Q: What does ML-r2SCAN+rVV10 with HSE06 band edges give for RuAl(110) bonded to MgTiO₃(10−14) (ilmenite type)?
A: The electron barrier is 1.2 eV.

Task: estimate the ML-r2SCAN+rVV10 with HSE06 band edges result for the PbS(100) [Fm-3m]/AlInN₂(100) [Pmc2₁] [wurtzite (11-20)] interface, lattice match 2.
Answer: valence offset (film less substrate) 1.3 eV

Q: What does ML-r²SCAN give for LaZn on amorphous HfO2 with 7 O/nm² between them (remark: a learned potential made the glass; this method failed a lab check)?
A: The effective work function is 3.5 eV.

Q: What does ML-r2SCAN+rVV10 give for I4/mcm CuAl2(101) on P6/mmm BaAg5(11-21) (remark: this method failed a lab check)?
A: The work of separation is 1.9 J/m².

Q: What does ML-r²SCAN give for ordered K₁.₅Rb₀.₅MoO₄ (P-3m1)?
A: The predicted band gap is 5.0 eV.

Q: What does ML-r²SCAN give for C19H17NS2 (P-1) (temperature: 300)?
A: The mean lattice thermal conductivity with one isotope of each element at 300 K by the Boltzmann equation in r2SCAN is 1.4 W/(m K).

Task: estimate the ML-r2SCAN with HSE06 band edges result for a P monovacancy in ordered ZnSn₀.₄Ge₀.₆AsP (Cmc2₁) (remark: further charges may be stable).
Answer: transition level above valence band (+1/0) 0.3 eV

Task: estimate the ML-r²SCAN result for Si6IrN4 (Cmcm).
Answer: energy of formation -0.8 eV per atom

Q: What does ML-r²SCAN give for Ge8Se7S (P-1)?
A: The mean electron mass is 0.4 electron masses.

Task: estimate the ML-r2SCAN+rVV10 result for amorphous ScBGaOxNy (Sc:B:Ga = 79:11:10, O:N = 72:28) (remark: a learned potential made the glass).
Answer: Young's modulus 134 GPa

Q: What does ML-r2SCAN+rVV10 give for InYbCaSe₄ (Pnma)?
A: The hole mass is 1.4 m_e.

Task: estimate the ML-r2SCAN+rVV10 with HSE06 band edges result for Fm-3m Au(111) on Fm-3m Cs2PtCl6(111), fit 2 (remark: this method failed a lab check).
Answer: electron barrier 0.6 eV

Task: estimate the ML-r2SCAN+rVV10 result for Cd3Bi3IrS3 (P3m1).
Answer: predicted band gap 0.0 eV

Q: What does ML-r2SCAN+rVV10 give for In₂CdS₄ (P4/n) (at 300 K)?
A: The isotopically pure lattice thermal conductivity is 2.9 W/(m K).

Q: What does ML-r²SCAN give for a dilute Zn solute in Ir (Fm-3m)?
A: The heat of solution from its element is -0.2 eV.

Q: What does ML-HSE06 give for amorphous As₁₆Ga₉S₄₂Sb₃₃ (remark: a learned potential made the glass)?
A: The predicted gap without tail states is 1.7 eV.

Task: estimate the ML-r²SCAN result for amorphous Sr94Ti6 oxide (remark: a learned potential made the glass).
Answer: static dielectric constant 14

Q: What does an ML model of a dielectric-dependent hybrid with spin–orbit coupling give for the KTaO₃–PbHfO₃ heterointerface, pseudomorphic on LaScO₃(001) (remark: this method failed a lab check)?
A: The hole barrier from the first layer into the second is -0.8 eV.

Q: What does ML-r2SCAN+D4 give for the (0001) Zn₉Zr₂Y surface (R-3m)?
A: The work function is 3.8 eV.

Task: estimate the ML-HSE06 result for CeTlAs₂Se₆ (P2₁/c).
Answer: predicted band gap 2.1 eV

Task: estimate the ML-r²SCAN result for Zr₂CO (R-3m).
Answer: plasma frequency 5.8 eV

Q: What does ML-r2SCAN with HSE06 band edges give for a Lu₅Si₃ contact on Si(001), with Sc segregated at the interface (remark: this method failed a lab check)?
A: The electron barrier is 0.2 eV.

Q: What does ML-r2SCAN+rVV10 give for Al₂CrTe₄ (P-42m)?
A: The energy of formation is -0.4 eV per atom.

Task: estimate the ML-r²SCAN result for Ni₃Ge₂As₁₅Pd₃Au₅ (P1).
Answer: predicted band gap 0.0 eV